Read every value below as a machine-learned estimate of what the stated method would give, not as a calculation or measurement. Some random noise has been added.

Going by estimated r²SCAN, the segregation energy (minimum dopant energy over interface sites minus its energy within the semiconductor) for an interface between Sr (fcc) and Si(111) containing one Nb atom in an interstitial position (remark: an idealized interface) should be -1.0 eV.
We report the estimated HSE06 binding energy of the complex (neutral pair from neutral constituents, positive if bound) for a molybdenum-on-indium substitution paired with aluminum at an interstitial site in bixbyite In2O3 as -1.5 eV.
Modelling the complex formed by nitrogen at an interstitial site and lithium at an interstitial site (N<sub>i</sub>–Li<sub>i</sub>) in Si with estimated HSE06, one finds that the pairing energy for neutral pair from neutral constituents (positive means attraction) is 1.5 eV.
In estimated r²SCAN, the relaxed interfacial work of separation associated with the Ru(0001)-on-rhombohedral perovskite-structured LaAlO3(10-14) interface carrying 7.4 atoms/nm² of C (remark: not checked against measurements) is 1.0 J/m2.
The short answer is that the estimated r²SCAN segregation energy (minimum dopant energy over interface sites minus its energy within the semiconductor) for the Ru interstitial at an interface site in the Ca5Ge3/SiGe(110) stack (remark: an idealized interface) is about -1.6 eV.
We report the estimated HSE06 E_bind (neutral defects, positive = bound) for V_O-Fe_Hf in monoclinic HfO₂ (P2₁/c, monoclinic) as 4.7 eV.
Evaluating the complex binding energy (sum of the two neutral formation energies minus that of the neutral pair) for an adsorbed W atom adjacent to Sb substituting for Te in monolayer MoTe2 with estimated HSE06 gives 1.4 eV.
With the estimated r²SCAN functional, the relaxed separation work for the Zn(0001)/anti-CdI2-structured Ta2C(01-12) junction incorporating C at an areal density of 11.0 nm^-2 (remark: not checked against measurements) works out to 1.8 J/m2.
The estimated HSE06 result for the association energy (neutral pair from neutral constituents, positive means attraction) of the cobalt–carbon complex (Co_i–C_Zn) in zinc-blende ZnTe is about 3.08 eV.
Modelling the Na–Co complex (Na_Ge–Co_i) in zinc blende Si0.5Ge0.5 (ordered alloy structure) with estimated HSE06, one finds that the binding energy Eb (neutral pair from neutral constituents, energy released on pairing) is about 2.95 eV.
What does estimated HSE06 give for the E_bind (positive = bound) for neutral pair from neutral constituents of the sodium–sodium complex (Na_Si–Na_i) in Si-I? 1.9 eV.
For the binding energy Eb for neutral defects (positive if bound) for the Hf_{i}–Ni_{i} complex in Si, the estimated HSE06 value is 1.2 eV.
Question: For the Zn(0001)/CrB-structured NbB(111) interface with 9.7 atoms of H per square nanometre (remark: this method has passed no lab check, and failed one on pairs that react), what is the impurity-modified work of separation in estimated r²SCAN+rVV10? Answer: 1.11 J/m2.
When a pair made of a substitutional Nb dopant and a substitutional Si dopant in Ge is treated with estimated HSE06, the binding energy (positive if they attract) (between neutral defects) is about -0.1 eV.
Modelling Al at an interstitial site at the junction of BaGe6 (relaxed from COD 4341768) and Si(100) (remark: an idealized interface) with estimated r²SCAN, one finds that the segregation energy (energy change on moving the dopant from inside the semiconductor to its most stable interface site) is -2.58 eV.
The pairing energy for neutral defects (energy cost of separating the pair) obtained with estimated HSE06 for the (Ru_Si–Pt_Ge) defect complex in zinc blende GeSi (ordered arrangement of the alloy atoms) is 0.2 eV.
Going by estimated HSE06, the total complex binding energy (summed formation energies of the neutral constituents minus that of the neutral cluster) for a cluster of two N and two Be substituted next to a vacancy in Si should be 7.9 eV.
